Output of a DFT surrogate for known or invented materials (not simulated directly):

Calculations on SnAu₆La₂ (P-3m1) with ML-r2SCAN meta-GGA yield a plasma frequency of 4.11 eV.
With ML-r2SCAN meta-GGA, we obtain for Au₂CaSr (Pmma) a plasma frequency of 4.60 eV.
Calculations on V₂ZnSi₂W₅ (P-1) with ML-r2SCAN meta-GGA yield a plasma frequency of 2.75 eV.
Calculations on Co₂Y₇Ti₃ (R-3m) with ML-r2SCAN meta-GGA yield a plasma frequency of 1.71 eV.
Calculations on VFeRuGe (I-4m2) with ML-r2SCAN meta-GGA yield a plasma frequency of 3.55 eV.
Calculations on Ga₆IrBa₂ (P-3m1) with ML-r2SCAN meta-GGA yield a plasma frequency of 3.35 eV.
Calculations on In₂Pt₄YCa (P-6m2) with ML-r2SCAN meta-GGA yield a plasma frequency of 4.91 eV.
With ML-r2SCAN meta-GGA, we obtain for Ir₂Rh₃W (Pmmn) a plasma energy in r2SCAN of 4.78 eV.
With ML-r2SCAN meta-GGA, we obtain for InNbTb₄Ge₅C₂ (R-3m) a plasma frequency of 2.94 eV.
With ML-r²SCAN+rVV10, we obtain for Ir₃La₈PTe₃ (R-3m) a plasma frequency of 2.03 eV.
Calculations on Sr2InGa3 (Fmmm) with ML-r2SCAN meta-GGA yield a plasma frequency of 3.53 eV.
With ML-r2SCAN meta-GGA, we obtain for Ag₁₃Cu₆In₈Ca₆ (Pm) a plasma frequency of 4.31 eV.